Compound, Method, Specific interfacial energy [J/m2]
Pt on F-terminated diamond(001), ML-r2SCAN, -2.42
GaN(0001) with a Ti5Si3 overlayer, ML-r2SCAN, 0.38
InAlAs2(110) with a Pd5B2 overlayer, ML-r2SCAN, 0.43
HfSi2 on BP(110), ML-r2SCAN, 1.31
CdS(0001) with a ScGe overlayer, ML-r2SCAN, -1.71
β-Ga2O3(001) with a Ca overlayer, ML-r2SCAN, -5.75
AlP(110) with a V2C overlayer, ML-r2SCAN, 1.62
BAs(110) with a RhSi overlayer, ML-r2SCAN, 1.56